| compound | symmetry | system | method | remark | result |
|---|---|---|---|---|---|
| cubic ZnRhPdCu | No. 216 | - | ML-r²SCAN | - | universal elastic anisotropy index 4 |
| tetragonal CsSbCu2F8 | No. 97 | - | ML-r²SCAN | - | maximum longitudinal phonon frequency at the Gamma point 565 1/cm |
| trigonal Gd2CF2 | No. 164 | temp. 300 K | ML-r2SCAN+rVV10 | - | median mean free path (MFP) of heat-conducting phonons 23 nm |
| orthorhombic Y5MnZnSiRh3 | No. 65 | - | ML-rev-vdW-DF2 | - | crystal density 6.8 g/cm^3 |
| monoclinic Li5InSe4 | No. 10 | - | ML-r2SCAN shifted to the HSE06 gap | - | Abbe value 12 |
| orthorhombic CoGdRhS4 | No. 74 | - | ML-r²SCAN | - | imaginary part of the dielectric constant due to interband transitions at 1.5 eV 8 |
| monoclinic La4CoSn | No. 12 | - | ML-r²SCAN | - | second-order elastic constant C66 18 GPa |
| Er5Ni3P3Ge4 | P6322 | - | ML-r²SCAN | - | intensity reflection coefficient at 450 nm 43 % |
| non-crystalline Si0.83La0.17OxNy (N/(N+O) = 0.73) | - | - | ML-r2SCAN+rVV10 | a learned potential made the glass | average cation coordination 4.5 |
| cubic Ni3VSe4 | No. 215 | - | ML-r²SCAN | - | mean-field ordering temperature 384 K |
| orthorhombic ZrPtZn | No. 63 | - | ML-r²SCAN | - | Poisson's ratio (μ) 0.35 |
| monoclinic CsUBr6 (cesium hexabromouranate(V)) | No. 5 | - | ML-r2SCAN+U | - | energy offset ΔE to the next same-spin valence band 0.14 eV |
| hexagonal Sc6Si2O | No. 189 | - | ML-r²SCAN | - | second-order elastic constant C13 64 GPa |
| InSe(0001) [R3m] on a BP(100) [F-43m] substrate, fit 2 | - | - | ML-r2SCAN+rVV10 | - | shortest interfacial contact distance 2.9 Å |
| trigonal Dy6LiTe2 | No. 162 | - | ML-r2SCAN+rVV10 | - | N(E_F) 0.9 per eV per atom |
| Gd4FeIn | F-43m | - | ML-r²SCAN | - | spin polarization of the density of states at the Fermi level 3 % |